{"formula": "BeScAl2AsSe3S", "sg": "P1", "xc": "ML-r²SCAN", "energy of cohesion [eV atom⁻¹]": 4.34}
{"formula": "Sc2V4Fe3S3", "sg": "C2/c", "xc": "ML-r²SCAN", "interconnect figure of merit ρλ [×10⁻¹⁶ Ω m²]": 35.7}
{"formula": "Ca3HfSi2O9", "sg": "P-1", "xc": "ML-r²SCAN", "estimated minimum direct band gap [eV]": 5.43}
{"formula": "C2H6Se2", "sg": "Fdd2", "xc": "ML-r²SCAN+rVV10 shifted to the HSE06 gap", "birefringence (λ = 589 nm)": 0.35}
{"formula": "BaZrTeO6", "sg": "P-31c", "xc": "ML-r²SCAN shifted to the HSE06 gap", "long-wavelength refractive index": 1.81}
{"formula": "K3PtHSe2O6Cl2", "sg": "Cmc21", "xc": "ML-r²SCAN shifted to the HSE06 gap", "RI at 589 nm": 1.84}
{"formula": "Nd2CaTiO6", "sg": "Fm-3m", "xc": "ML-r²SCAN shifted to the HSE06 gap", "long-wavelength refractive index": 2.06}
{"formula": "Y2TaPt4Si3", "sg": "P-4m2", "xc": "ML-r²SCAN", "incompressibility K [GPa]": 171}
{"formula": "Y12AlRu2Pt4Rh", "sg": "R-3m", "xc": "ML-r²SCAN", "estimated band-gap energy (incl. SOC) [eV]": 0.00}
{"formula": "GdMnSb4", "sg": "Cmcm", "xc": "ML-r²SCAN", "Fermi-level spin polarization magnitude [%]": 0.0}
{"formula": "IrPd7Ru4", "sg": "P-3m1", "xc": "ML-r²SCAN", "g(E_F) [per eV per atom]": 1.25}
{"formula": "Cs2KMn(CN)6", "sg": "P21/c", "xc": "ML-r²SCAN", "average phonon frequency ⟨ω⟩ [cm-1]": 469}